amorphous Ti47Mo19Y18Si16 oxide | ML-r2SCAN with HSE06's shift (remark: a learned potential made the glass; this method failed a lab check) | estimated Tauc gap: 4.08 eV
amorphous Si97Se3 oxide | ML-r2SCAN+rVV10 (remark: a learned potential made the glass) | Young's modulus of elasticity: 66 GPa
V4Al2CN (P-3m1) | ML-HSE06 hybrid DFT | estimated band-gap energy: 0.00 eV
In0.625Ga0.375As0.625Sb0.375/Al0.75Ga0.25As0.6875Sb0.3125 on ZnTe(001) | ML-HSE06+SOC (remark: this method failed a lab check) | Ec(Al₀.₇₅Ga₀.₂₅As₀.₆₈₇₅Sb₀.₃₁₂₅) - Ec(In₀.₆₂₅Ga₀.₃₇₅As₀.₆₂₅Sb₀.₃₇₅): 0.79 eV
a-Ge₁₁Sb₁₄Se₅₉S₁₆ (at.%) | ML-HSE06 hybrid DFT (remark: a learned potential made the glass) | estimated bandgap without tail states: 2.06 eV
cubic Mo₃V (Fm3̄m) | ML-r2SCAN meta-GGA | shear modulus G: 103 GPa
cubic LiAlGe(100) on a rhombohedral Cs₂O(0001) substrate | ML-r2SCAN+rVV10 (remark: this method failed a lab check) | ideal work of separation: 0.39 J/m2
SrAl2O4 (P21) | ML-HSEsol | estimated band-gap energy: 6.05 eV
β-Al₀.₅In₀.₂₅Ga₁.₂₅O₃/β-(Al₀.₂₅Ga₀.₇₅)₂O₃ heterojunction, pseudomorphic on β-In₀.₂₅Ga₁.₇₅O₃(001) | an ML model of a dielectric-dependent hybrid+SOC (remark: this method failed a lab check) | Ec(β-Al₀.₅Ga₁.₅O₃) - Ec(β-Al₀.₅In₀.₂₅Ga₁.₂₅O₃): 0.13 eV
celsian-type BaAl₂Ge₂O₈, vanadium replacing Al, growth conditions most conducive to defect formation | ML-r2SCAN with HSE06 band edges (remark: further charges may be stable) | formation energy for EF in the middle of the band gap: 0.34 eV
tetragonal Nd₂ScSi₂ (P4/mbm), (100)-oriented surface | ML-r2SCAN meta-GGA | work function Φ: 3.29 eV
Sb(0001) deposited on Al-terminated Ti₂AlN(0001) | ML-r2SCAN+rVV10 (remark: this method failed a lab check) | ideal work of separation: 0.83 J/m2
orthorhombic MgCa₂ZnO₄ (Cmcm), (023)-oriented surface, from the bulk band edges | ML-HSE06 hybrid DFT | ionisation energy: 5.48 eV
a-Sb₃₁Te₅₄Se₁₅ (at.%) | ML-r2SCAN meta-GGA (remark: a learned potential made the glass) | static dielectric constant: 41.8
MnInGaF6 (P312) | ML-r2SCAN+U | hole mass: 2.06 m₀
hexagonal C₁₀H₈N₂O₂ (P6₂22) | an ML model of an optimally tuned hybrid with spin-orbit coupling | estimated band-gap energy: 5.05 eV